Surrogate-model predictions

Calculations on the (K(i) + v(N)) complex in wurtzite aluminum nitride (P6_3mc, hexagonal) with ML-predicted HSE06 yield an E_b (energy cost of separating the pair) for v(N)^3+ + K(i)^+ ⇌ (v(N)–K(i))^4+ of -1.04 eV.

With ML-estimated HSE06, we obtain for a vacancy of Hf next to interstitial N in monoclinic HfO2 (P21/c) an E_b (energy cost of separating the pair) for v(Hf)^2- + N(i)^+ ⇌ (v(Hf)–N(i))^- of 4.72 eV.

With ML-estimated HSE06, we obtain for the (Mn(i) + Lu(Ga)) complex in hexagonal gallium nitride an E_b (energy cost of separating the pair) for neutral pair from neutral constituents of 0.27 eV.

Calculations on the (Li(i) + As(Si)) complex in α-quartz silica with ML-predicted HSE06 yield an E_b (energy cost of separating the pair) for neutral pair from neutral constituents of 4.89 eV.

Calculations on the (W(Zr) + Hf(Zr)) complex in monoclinic zirconia (P2_1/c, monoclinic) with ML-estimated HSE06 yield an E_b (energy cost of separating the pair) for Fermi level at the host's own trapped hole's level of 0.05 eV.

With ML-HSE06, we obtain for Cr on C's site next to interstitial Ni in 4H-SiC (P63mc) an E_b (energy cost of separating the pair) for Cr(C)^+ + Ni(i)^+ ⇌ (Cr(C)–Ni(i))^2+ of 0.76 eV.